Neural-network predictions:

ML-r2SCAN gives tantalum(V) oxide (C2/c) a CBM effective mass of 1.52 mₑ.
ML-r2SCAN predicts that LiSr₂ScB₄O₁₀ (P2₁/c) has a CBM effective mass of 10.8 mₑ.
ML-r2SCAN predicts that Li₄Ca₂ThAs₄ (Immm) has a CBM effective mass of 0.44 mₑ.
ML-r2SCAN+rVV10 predicts that C₅H₇Br₂ClN₂O (P2₁/c) has a CBM effective mass of 5.4 mₑ.
ML-r2SCAN gives CaSrSi (F4̄3m) a CBM effective mass of 0.47 mₑ.
ML-r2SCAN+rVV10 gives Cs₄Pr₂Sn₂Te₃Se₄ (R3̄m) a CBM effective mass of 0.42 mₑ.
ML-r2SCAN gives NaGd₂Si₂S₇ (I4cm) a CBM effective mass of 8.7 mₑ.
ML-r2SCAN+U predicts that Mn3CrFe2WO12 (Cm) has a CBM effective mass of 3.6 mₑ.
ML-r2SCAN+rVV10 predicts that C₁₉H₃₈O₇ (P1) has a CBM effective mass of 4.5 mₑ.
ML-r2SCAN+U predicts that Ba₃Ca₃Ti₄V₂O₁₈ (C2/m) has a CBM effective mass of 0.96 mₑ.
ML-r2SCAN predicts that BaSrH₃Br (P3m1) has a CBM effective mass of 0.65 mₑ.
ML-r2SCAN+rVV10 gives SrAl₂SnS₆ (C2/c) a CBM effective mass of 0.44 mₑ.
ML-r2SCAN+U predicts that Na₂NiMnO₄ (P2/m) has a CBM effective mass of 1.49 mₑ.
ML-r2SCAN gives GeTeO₅ (Pba2) a CBM effective mass of 0.36 mₑ.
ML-r2SCAN predicts that K₃Tl₂AcO₆ (C2/m) has a CBM effective mass of 0.38 mₑ.
ML-r2SCAN gives cesium trifluoromethanolate (P2₁/c) a CBM effective mass of 0.58 mₑ.
ML-r2SCAN+rVV10 gives Na₂HgF₄ (Cmmm) a CBM effective mass of 0.63 mₑ.
ML-r2SCAN gives KCuHfSe₂S (Cmcm) a CBM effective mass of 0.65 mₑ.
ML-r2SCAN gives KAlPo₂ (I4/mcm) a CBM effective mass of 0.30 mₑ.
ML-r2SCAN predicts that RbAlBP₂O₈(OH) (P1̄) has a CBM effective mass of 0.52 mₑ.
ML-r2SCAN+rVV10, without spin-orbit coupling, over all directions predicts that SnGe₃S₆ (P2₁) has a CBM effective mass of 0.93 mₑ.
ML-r2SCAN gives BaAl₂P₄ (Fddd) a CBM effective mass of 0.51 mₑ.
ML-r2SCAN predicts that K₄BaU₃O₁₂ (Im3̄m) has a CBM effective mass of 21.1 mₑ.
ML-r2SCAN gives Sc₂Nb₃O₈S₂ (Pnnm) a CBM effective mass of 2.8 mₑ.
ML-r2SCAN+U+rVV10 predicts that Na₆TiBi₂Cl₁₂ (Cm) has a CBM effective mass of 2.46 mₑ.
ML-r2SCAN+rVV10 gives potassium tetrabromogallate (P4̄2c) a CBM effective mass of 0.51 mₑ.
ML-r2SCAN+rVV10 predicts that Fr2CsRb3Cl6 (Cmc21) has a CBM effective mass of 0.42 mₑ.
ML-r2SCAN predicts that Ho₄Ge₃O₁₂ (P1̄) has a CBM effective mass of 0.47 mₑ.
ML-r2SCAN+U gives Mn₂ZrO₄ (P4₁22) a CBM effective mass of 0.63 mₑ.
ML-r2SCAN+rVV10 predicts that Gd2C2H3I5 (P-1) has a CBM effective mass of 21.1 mₑ.
ML-r2SCAN gives CsSnAsO₄ (P2₁/c) a CBM effective mass of 1.17 mₑ.
ML-r2SCAN gives Sr₇BaMn₂O₁₂ (C2/c) a CBM effective mass of 7.8 mₑ.